Task: estimate the ML-r²SCAN result for Nb₃Pb/β-Ga₂O₃(001).
Answer: energy per unit interface area -0.2 J m⁻²

Q: What does ML-r²SCAN+U give for CrNiO₁₁Rh₂W₂ in Pmma, No. 51?
A: The m_e* is 2.0 mₑ.